Surrogate-model predictions

With surrogate hybrid DFT (HSE06), we obtain for the (B<sub>Hf</sub> + Sc<sub>Hf</sub>) complex in HfO<sub>2</sub> (space group Pca2<sub>1</sub>) a pair binding energy (isolated defects minus complex) for B<sub>Hf</sub><sup>1+</sup> + Sc<sub>Hf</sub><sup>1-</sup> -> (B<sub>Hf</sub>-Sc<sub>Hf</sub>)<sup>0</sup> of 0.96 eV.